# Estimates from a network trained on simulations for known or invented materials

At the ML-r2SCAN+D4 level, Th₃Te (space group Cmcm) shows an estimated Eg of 0.00 eV. According to ML-DFT-r2SCAN, the neutral point defect V_Ir in CaIr₂As₂ (space group P4/nmm) (Ir-rich) has an E_f of 0.25 eV. At the ML-r2SCAN, quasi-harmonic to first order level, NbLa3 (space group I4/mmm) shows a direction-averaged linear expansion coefficient αL(300 K) computed with the r2SCAN functional of 10.4 ×10⁻⁶ K⁻¹. At the ML-r2SCAN+rVV10 with HSE06 band edges level, a TiSi₂(010) [Cmcm] contact to CaIn₂P₂(0001) (remark: this method failed a lab check) shows an n-SBH of 1.10 eV. According to ML-r2SCAN+rVV10, CoAl(110) on Nb2O5(110) (B-type pentoxide structure) (remark: this method failed a lab check) has an interface separation energy of 1.22 J/m^2. At the ML-DFT-r2SCAN level, amorphous Al₀.₅₆W₀.₄₄O₂.₁₆ (remark: a learned potential made the glass) shows a total dielectric constant (electronic + ionic) of 8.1. According to an ML model of a dielectric-dependent hybrid+SOC, the BiInO₃–SrHfO₃ heterointerface on LaScO₃(001) (remark: this method failed a lab check) has a ΔEc (SrHfO₃ relative to BiInO₃) of 1.74 eV. According to ML-DFT-PBEsol, CaMg₄Ga₂ (space group P4₂/mnm) has a room-temperature resistivity of 25.1 μΩ-cm. At the ML-r2SCAN with HSE06 band edges level, the point defect Fᵢ in SbO₂F (space group Cc) (remark: further charges may be stable) shows an ε(+1/0) − Ev of 1.55 eV. At the ML-r2SCAN with HSE06 band edges level, the point defect F_O in NaErO₂ (space group C2/c) (growth conditions giving the lowest defect formation energy) (remark: further charges may be stable) shows a formation energy (EF = Eg/2) of -0.35 eV. According to ML-HSE06+SOC, the GaAsSb (Sb content 75%)–InAsSb (Sb content 18.75%) heterointerface on AlAs₀.₅₆₂₅Sb₀.₄₃₇₅(001) (remark: this method failed a lab check) has a ΔEc (InAs₀.₈₁₂₅Sb₀.₁₈₇₅ relative to GaAs₀.₂₅Sb₀.₇₅) of -0.75 eV. According to ML-DFT-r2SCAN, Lu₂Ni₁₂P₇ (space group P-6) has an estimated Eg of 0.00 eV. At the ML-r2SCAN+rVV10 with HSE06 band edges level, a film of cubic C(110) on Ba₃As₂O₈(01-15) shows a ΔEv (C relative to Ba₃As₂O₈) of 1.97 eV. At the ML-DFT-r2SCAN level, HfTiCu₂ (space group Fm-3m) shows a modulus of rigidity of 41.3 GPa. At the ML-DFT-r2SCAN level, amorphous B₀.₄₁W₀.₃Mo₀.₂₉ (remark: a learned potential made the glass) shows a mass per unit volume of 12.24 g/cm3. According to ML-r2SCAN+rVV10, Pt(111) on K(110) (remark: this method failed a lab check) has a work of separation per unit area of 1.78 J/m^2. According to ML-DFT-r2SCAN, Sr₂Au₂Hg (space group C2/c) has an estimated Eg of 0.00 eV. At the ML-DFT-r2SCAN level, ErNi₆Si₄ (space group P-6m2) shows a room-temperature resistivity of 27.4 μΩ-cm. According to ML-r2SCAN+rVV10, Co₂Si(001) on RbH(100) (remark: this method failed a lab check) has a work of separation per unit area of 1.03 J/m^2. According to ML-r2SCAN+rVV10, amorphous Ga₀.₅Hf₀.₃₃Zn₀.₁₇O₁.₅₈ (remark: a learned potential made the glass) has a formation energy per atom of -2.58 eV/atom. At the ML-r2SCAN+rVV10 level, C₁₉H₁₅OP (space group P-1) shows an effective mass of holes of 9.9 m₀. According to ML-r2SCAN+rVV10, ScMgBi₂ (space group R3m) has a modulus of rigidity of 16.3 GPa. According to ML-DFT-r2SCAN, KAu₂PO₄ (space group I-42d) has a high-frequency dielectric constant of 3.51. At the ML-DFT-r2SCAN level, K₂Cd₂Te₃ (space group P4₁2₁2) shows a K0 of 21.0 GPa. According to ML-r2SCAN+rVV10, C2H6ZnO6 (space group P21/c) has an effective mass of holes of 5.8 m₀. According to ML-DFT-r2SCAN, La₂Ir₅AlB₂ (space group P4/mbm) has a modulus of rigidity of 79 GPa. According to ML-DFT-r2SCAN, a Rh₅PdPt₆(001) slab (space group Immm) has a surface energy per unit area of 2.11 J/m^2. According to ML-DFT-r2SCAN, Ga2MoTeO8 (space group Cmmm) has a plasma frequency of 1.53 eV. At the ML-r2SCAN+rVV10 with HSE06 band edges level, a film of CuGaSe₂(101) on t-ZrO₂(100) shows a ΔEv (CuGaSe₂ relative to ZrO₂) of 3.09 eV. At the ML-r2SCAN+rVV10 level, Pm-3m ScF3(110) on P21/c Co2Al9(101) (remark: this method failed a lab check) shows a work of separation per unit area of 1.08 J/m^2. According to ML-r2SCAN with HSE06's shift, amorphous silicon barium oxynitride (Si₀.₉Ba₀.₁O₀.₆₃₆N₀.₈₄₃) (remark: a learned potential made the glass; this method failed a lab check) has an estimated Tauc gap of 4.82 eV. According to ML-HSEsol, LuMgHgAgS4 (space group P2/m) (remark: without LO-TO splitting) has a highest phonon wavenumber at q = 0 (without LO–TO splitting) of 360 cm^-1.